Machine-learning estimates, not calculations

Compound & Functional & Remark & Work of separation [J/m²] \\
\hline
cubic TmAu(111) covered by tetragonal Mo$_{2}$N(001) & ML-r2SCAN+rVV10 & - & 2.89 \\
cubic GeTe(111) covered by MgCu2-type ScNi$_{2}$(111) & ML-r2SCAN+rVV10 & this method failed a lab check: work of separation & 2.78 \\
orthorhombic Sr$_{2}$Ta$_{2}$O$_{7}$(010) covered by cubic ZrRh$_{3}$(100) & ML-r2SCAN+rVV10 & this method failed a lab check: work of separation & 1.45 \\
B1 CdO(100) covered by hexagonal Pd$_{2}$Ge(10$\bar{1}$0) & ML-r2SCAN+rVV10 & this method failed a lab check: work of separation & 1.76 \\
tetragonal RbAlF$_{4}$(001) covered by tetragonal Ba$_{2}$Nb$_{5}$O$_{9}$(001) & ML-r2SCAN+rVV10 & this method failed a lab check: work of separation & 0.26 \\
orthorhombic CaH$_{2}$(011) covered by orthorhombic PtGe$_{2}$(010) & ML-r2SCAN+rVV10 & this method failed a lab check: work of separation & 1.32 \\
trigonal SrMg$_{2}$N$_{2}$(0001) covered by α-Ti$_{3}$AlC$_{2}$(0001) & ML-r2SCAN+rVV10 & this method failed a lab check: work of separation & 1.3 \\
P6/mmm YCu5(10-10) on Cmcm BaPd(010) & ML-r2SCAN+rVV10 & - & 1.5 \\
P42/nmc Nb4O5(201) on Pm-3m YZn(111) & ML-r2SCAN+rVV10 & - & 2.17 \\
Ca(111) on RuO2(110) (rutile structure) & ML-r2SCAN+rVV10 & this method has passed no lab check, and failed one on pairs that react & 4 \\
I4/m Nb5Te4(100) on Cmcm Fe3Al2Si4(010) & ML-r2SCAN+rVV10 & - & 2.21 \\
cubic ScAl$_{3}$(111) covered by rhombohedral Bi$_{4}$Se$_{3}$(0001) & ML-r2SCAN+rVV10 & - & 0.81 \\
tetragonal Ta$_{2}$Ni(110) covered by hexagonal Zr(10$\bar{1}$1) & ML-r2SCAN+rVV10 & - & 4.45 \\
orthorhombic PtGe$_{2}$(010) covered by 3C-Ag(111) & ML-r2SCAN+rVV10 & - & 1.81 \\
B1 KF(100) covered by tetragonal In$_{2}$S$_{3}$(001) & ML-r2SCAN+rVV10 & - & 0.48 \\
Pd(111) on Hf-terminated SrHfO$_{3}$(010) & ML-r2SCAN+rVV10 & this method failed a lab check: a work of adhesion's change between two substrates & 1.47 \\
Fm-3m Cu(110) on P63/mmc Os(0001) & ML-r2SCAN+rVV10 & - & 3.84 \\
orthorhombic CsPbBr$_{3}$(010) covered by cubic perovskite KMgH$_{3}$(110) & ML-r2SCAN+rVV10 & - & 0.64 \\
La(001) on YSi(010) & ML-r2SCAN+rVV10 & this method has passed no lab check, and failed one on pairs that react & 1.71 \\
MgCu2-type ScNi$_{2}$(100) covered by TiSi$_{2}$(010) (Cmcm) & ML-r2SCAN+rVV10 & - & 4.45 \\
orthorhombic perovskite NaMgF$_{3}$(001) covered by cubic Cu$_{3}$TaS$_{4}$(110) & ML-r2SCAN+rVV10 & - & 0.64 \\
tetragonal Ba$_{3}$SiO$_{5}$(001) covered by hexagonal Sr(0001) & ML-r2SCAN+rVV10 & this method failed a lab check: work of separation & 0.82 \\
Pd(001) on BaF$_{2}$(110) & ML-r2SCAN+rVV10 & this method failed a lab check: a work of adhesion's change between two substrates & 0.54 \\
tetragonal PdHg(110) covered by orthorhombic YGe(010) & ML-r2SCAN+rVV10 & - & 2.34 \\
cubic KMgF$_{3}$(100) covered by ReO3-type UO$_{3}$(100) & ML-r2SCAN+rVV10 & - & 0.68 \\
tetragonal Si$_{3}$Ge(110) [diamond structure (100)] covered by cubic Cu$_{3}$Au(110) & ML-r2SCAN+rVV10 & this method failed a lab check: work of separation & 2.69 \\
cubic PbSe(100) covered by hexagonal MgTe(10$\bar{1}$0) & ML-r2SCAN+rVV10 & - & 0.43 \\
face-centered cubic Pd(100) covered by monoclinic CoGe(001) & ML-r2SCAN+rVV10 & - & 3.81 \\
hexagonal PtSn(10$\bar{1}$0) covered by oP$_{10}$-CrB$_{4}$(101) & ML-r2SCAN+rVV10 & - & 1.87 \\
I41md TaP(101) on I4/mmm Pt2Si(112) & ML-r2SCAN+rVV10 & - & 2.77 \\
cubic GaN(100) covered by tetragonal WB(112) & ML-r2SCAN+rVV10 & this method failed a lab check: work of separation & 4.69 \\
Mg(0001) on BaF2(111) (fluorite structure) & ML-r2SCAN+rVV10 & this method failed a lab check: a work of adhesion's change between two substrates & 0.38 \\